ML-r²SCAN+rVV10 gives ZrRh$_3$(100) (Pm$\bar{3}$m) on ZrSe$_3$(001) (P2$_1$/m) an interface dipole (ID) of -0.12 eV. ML-DFT (r2SCAN) predicts that orthorhombic AlMo$_5$Mn$_6$ in Immm, orthorhombic has an elastic tensor component C$_{11}$ of 263 GPa. ML-r²SCAN+U predicts that tetragonal HfCuSbO$_6$ in P4$_2$nm, tetragonal (300 K) has a median free path ℓ of the phonons that carry heat of 68 nm. ML-r²SCAN+rVV10 gives triclinic Se$_{20}$H$_{26}$MnSb$_4$O$_{12}$Cr$_2$ in P$\bar{1}$, triclinic an elastic tensor component C$_{66}$ of 11.2 GPa. ML-DFT (r2SCAN) predicts that orthorhombic Ti$_2$ZrSc in Amm2, orthorhombic has an imaginary part of the dielectric constant due to interband transitions at 1.25 eV of 36.1. ML-DFT (r2SCAN) gives Ta8Mn3NiGe9Pd3 in R-3m an elastic tensor component C$_{44}$ of 75.5 GPa. ML-r²SCANh predicts that tetragonal Mn$_2$P$_9$PdO$_{27}$ in P4/mmm, tetragonal has an energetic preference for ferromagnetism over the lowest-lying alternative ordering of -2 meV per magnetic atom. ML-DFT (r2SCAN) gives hexagonal Au$_3$K$_2$Te$_3$ in P$\bar{6}$2m, hexagonal a real relative permittivity (n² − k²) at 633 nm of 7.0. ML-DFT (r2SCAN) predicts that the (013) surface of Ti2Se in Pnma has a direction-averaged surface stress (tensile positive) of 1.23 N/m. ML-DFT (r2SCAN) gives tetragonal GaMn$_2$Zr$_3$ in P4/mmm, tetragonal a lowest plasmon energy ħω_pl of 16.0 eV. ML-DFT (r2SCAN) predicts that Mn5Ga in Cmmm has a normalized volume derivative of the magnetic moment, (V/M)(dM/dV) of 0.74. ML-r²SCAN+rVV10 and r²SCAN gives hexagonal ordered NiTe$_{0.5}$Se$_{0.5}$ in P$\bar{6}$m2, hexagonal an elastic tensor component C$_{11}$ of 151 GPa.